LiCl(100) with an InGaP2(001) [zincblende (100)] overlayer by ML-r2SCAN+rVV10 with HSE06 band edges → VBM of InGaP2 relative to LiCl 3.3 eV
La2O2Te(101) with an YOF(0001) overlayer, coincidence cell 2 by ML-r2SCAN+rVV10 with HSE06 band edges → VBM of YOF relative to La2O2Te -4.5 eV
monoclinic SiB2O5 (C2) by ML-r²SCAN → bulk modulus K 87 GPa
Fe3Cu on a-ZrO2 by ML-r²SCAN (remark: a learned potential made the glass; this method failed a lab check) → effective work function 4.2 eV
SrMg8Hg3Zn4S16 (I-4m2) by ML-r2SCAN+rVV10 → hole effective mass 1.5 mₑ
monoclinic Mg7Si28PC22N17 (P21/c) by ML-r2SCAN+rVV10 → conduction-band effective mass 0.8 mₑ
Si(111) with a Zn3Mo2O9(001) overlayer by ML-r2SCAN+rVV10 with HSE06 band edges → VBM of Zn3Mo2O9 relative to Si -2.7 eV
ScAlN2(100) [wurtzite (11-20)] with an orthorhombic CaSnO3(010) overlayer by ML-r2SCAN+rVV10 with HSE06 band edges → VBM of CaSnO3 relative to ScAlN2 -1.9 eV
rhombohedral TlBiO2 (R-3m) by ML-r2SCAN and r2SCAN+rVV10 → electronic part of the relative permittivity (ε_el) 7.5
monoclinic Si(SeO3)2 (P21/c) by ML-r²SCAN → E_form -1.5 eV per atom
β-Ga2O3(100)–V3Rh interface by ML-r2SCAN with HSE06 band edges (remark: this method failed a lab check) → Schottky barrier height for electrons 0.2 eV
I-42d CuBSe2(101) on Pnna BiNbO4(010) by ML-r2SCAN+rVV10 with HSE06 band edges → VBM of CuBSe2 relative to BiNbO4 1.8 eV
Sn16.7Al15W3.1O65.2 glass by ML-r²SCAN (remark: a learned potential made the glass) → DC dielectric constant 12
monoclinic Sr3CeFe2O9 (11-1) (P21) by ML-r²SCAN → valence band maximum below the vacuum level 5.0 eV
Ba3TeS2 (Immm) by ML-r2SCAN and r2SCAN+rVV10 → electronic part of the relative permittivity (ε_el) 4.8
Al0.6875In0.3125N/Zn0.9375Mg0.0625O interface, strained to GaN (10−10) by ML-HSE06 + spin-orbit coupling (remark: this method failed a lab check) → VBM of In0.3125Al0.6875N relative to Mg0.0625Zn0.9375O -0.1 eV